CaCuY9 [P63/mmc] was studied in ML-DFT (r2SCAN), where its resistivity at 300 K equals 151 μΩ cm.
O migration by the vacancy mechanism in BaSnO3 [R3m] (charge: -2, path: the easiest) was studied in ML-r2SCAN on a learned potential's paths, where its migration barrier equals 0.8 eV.
a (10-1)-oriented Zr$_{6}$CO$_{3}$ surface [No. 11] was studied in ML-DFT (r2SCAN), where its adsorption energy of F by r2SCAN equals -3.0 eV.
Within ML-r2SCAN+rVV10, Zn$_{3}$SSe$_{2}$ [No. 9] (at 300 K) is found to have an isotopically pure lattice thermal conductivity of 16 W/(m K).
Within an ML model of the study of adsorption in HSE06 (starting from r2SCAN's structures), a (1-10)-oriented Gd$_{3}$ZnAlO$_{7}$ surface [No. 2] is found to have an adsorption energy of O by HSE06 of 2.2 eV.
Within ML-r2SCAN+U, the (001) surface of C4H6K2MoO11 [P21] is found to have an ionization potential of 6.7 eV.
amorphous Si8Sb10Se72Te10 was studied in ML-r2SCAN+rVV10 (remark: a learned potential made the glass), where its Young's modulus equals 15 GPa.
the β-In$_{0.5}$Al$_{1.5}$O$_{3}$/β-Ga$_{1.25}$Al$_{0.75}$O$_{3}$ heterojunction, coherently strained to (001)-oriented β-Al$_{0.25}$Ga$_{1.75}$O$_{3}$ was studied in an ML model of a dielectric-dependent hybrid + spin-orbit coupling (remark: this method failed a lab check), where its electron barrier from the first layer into the second equals -0.1 eV.